Calculated results with some random noise added

compound  case  functional  transition level above valence band (-2/-3) [eV]
wurtzite GaN  nearest-neighbor pair of Mg in place of one Ga atom and substitutional Li on the Ga sublattice  approximate HSE06  1.83